P4/mmm SrNb4O6(001) on Fm-3m TaN(100), fit 2 / ML-r²SCAN+rVV10 (remark: this method failed a lab check) / work per unit area to separate the interface into two free surfaces: 1.55 J/m²
Fr7Ce3HgF22 (I4_1/acd) / ML-DFT-r2SCAN / effective hole mass: 16.0 mₑ
Pt3Sn(111) on a NaF(110) (rock salt type) substrate / ML-r²SCAN+rVV10 with HSE06 band edges / electron barrier height: 3.88 eV
SrLaAlTiO6 (P4/nmm), (211) facet / ML-DFT-r2SCAN / E_vac − E_VBM: 6.16 eV
P4/mmm MnIr(110) contact to R-3c IrF3(10-11) / ML-r²SCAN+rVV10 with HSE06 band edges (remark: this method failed a lab check) / electron barrier height: 2.12 eV
LuMgTiH7 (P-3) / ML-DFT-HSE06 / estimated bandgap: 0.08 eV
GeO2 (P3121), Sb on Ge's site, in the growth that favours it most / ML-r²SCAN with HSE06 band edges (remark: further charges may be stable) / formation energy (EF = Eg/2): 0.59 eV
C14H14N2O (P-1), neutral missing O atom (v_{O}), O-rich growth conditions / ML-r²SCAN+U / ΔEf: 3.04 eV
palladium in gold at 400 K / ML-DFT-r2SCAN / free energy of solute segregation to grain boundaries: -0.05 eV
MgAlGaO4 (P2/m) / ML-HSE06 with spin-orbit coupling where it matters, over all directions / electron effective mass: 0.36 mₑ
Zr2PtSn2 (C2/m), (20-1) surface / ML-DFT-r2SCAN / electron work function: 3.95 eV
InAs (F-43m), substitutional Ti on the In site (Ti_{In}) / an ML model of the study of a defect (r²SCAN, against HSE06's band edges) (remark: further charges may be stable) / E_f(defect) at EF = (EV + EC)/2 for the most favorable chemical potentials: 1.24 eV
Pm-3m LaPd3(100) contact to P4_2/nmc ZrO2(001) / ML-r²SCAN+rVV10 with HSE06 band edges (remark: this method failed a lab check) / electron barrier height: 1.17 eV
LaTiSbO6 (P4_2nm), T = 300 K / ML-DFT-r2SCAN / lattice thermal conductivity κl in the absence of isotopic disorder: 4.0 W/m-K
LaAl0.5In0.5O3/BaSn0.5Ge0.5O3 heterojunction on LaAl0.5In0.5O3(001) / an ML model of a dielectric-dependent hybrid + SOC (remark: this method failed a lab check) / electron barrier from LaAl0.5In0.5O3 into BaSn0.5Ge0.5O3: -4.04 eV
TiO2 (P42/nmc), O migration by the vacancy mechanism, charge: -2, path: the easiest / ML-r²SCAN on a learned potential's paths / Em: 0.59 eV
RhCr/Al2O3, with 4.5 O/nm² at the interface / ML-DFT-r2SCAN (remark: a learned potential made the glass; this method failed a lab check) / metal gate effective work function: 5.12 eV
monolayer PtS2 contacted by Cu(110) / ML-r²SCAN+rVV10 / Wad (unrelaxed): 1.43 J/m²
FeB3W4O18 (P-1) / ML-r²SCAN+U / E_form: -2.22 eV/atom
SrAu6Ge2 (C2/m) / ML-DFT-HSE06 / estimated bandgap: 0.00 eV
In0.5625Al0.4375As/In0.125Al0.125Ga0.75P heterojunction on Al0.8125Ga0.1875As(110) / ML-HSE06 + SOC (remark: this method failed a lab check) / electron barrier from In0.5625Al0.4375As into In0.125Al0.125Ga0.75P: 0.26 eV
CaCoF4 (I41/a) / ML-DFT-HSE06 / estimated bandgap: 5.76 eV
LaVO4 (I4_1/amd), vanadium self-interstitial, in the growth limit that most favours this defect / ML-r²SCAN with HSE06 band edges (remark: further charges may be stable) / formation energy (EF = Eg/2): -0.41 eV
Mg2Y on AlGaSb2(110) / ML-r²SCAN with HSE06 band edges (remark: this method failed a lab check) / electron barrier height: 0.28 eV